Rough figures, taken from calculations and perturbed at random.

According to approximate HSE06, the binding energy (positive if they attract) (between neutral defects) for N on O's site next to a vacancy of O in α-Al2O3 (R-3c) equals 1.85 eV.
At the approximate r2SCAN+rVV10 with HSE06 band edges level, the electron barrier from the lower sheet into the upper for In2Se3-tet on PtSTe is -0.62 eV.
Question: For the interface of In0.25Ga0.75N on GaN(0001), what is the valence band offset (In0.25Ga0.75N less GaN) in approximate r2SCAN? Answer: 0.08 eV.
Here the electron barrier from the first layer into the second for the InP/In₀.₆₂₅Ga₀.₃₇₅As heterojunction, pseudomorphic on AlAs₀.₆₂₅Sb₀.₃₇₅(001) is given by approximate HSE06 with spin–orbit coupling as about -0.7 eV.
Estimated metastable transition level below conduction band (+1/0) for O-site N adjacent to O-site S in monoclinic gallium(III) oxide (approximate HSE06): about 0.3 eV.
In the case of the Mn-for-Al or Mn-for-Ga substitution at the heterointerface of Al₀.₂₅Ga₀.₇₅As on (001)-oriented GaAs (1.56×10¹⁴/cm²), the segregation energy (from the interior of GaAs) from approximate r2SCAN is 0.02 eV.
Next is Ar hopping between interstitial positions in bulk 2H-tungsten disulphide (neutral) (remark: r2SCAN's barrier changed by -0.38 eV from the smaller supercell to the larger, so it may not be converged in the cell's size), where approximate HSE06 puts the migration barrier (within the (0 0 1) plane) at about 1.7 eV.
When Hf-site Si adjacent to an O vacancy defect in monoclinic hafnia is treated with approximate r2SCAN, the metastable transition level above valence band (-2/-3) is about 4.27 eV.
Method: approximate r2SCAN; property: solute-vacancy binding energy (positive if they attract); structure: Ru migration by the vacancy mechanism in Ag (Fm-3m, fcc, on Ag's site, paired with a vacancy of Ag); value: -0.03 eV.
For a film of R-3m PdCoO₂(0001) on Pnma SrCO₃(100) (remark: this method failed a lab check: a barrier's change between two metals on one substrate), approximate r2SCAN+rVV10 with HSE06 band edges gives the electron barrier as 3.15 eV.
Checked the approximate r2SCAN (VASP, on a learned potential's structure, cutoff ev: 450, mesh ang: 32, semicore: True) segregation energy per defect for a (11-23) grain boundary in Ru with its roomy atom taken out and O for its tight atom and got about -1.6 eV.
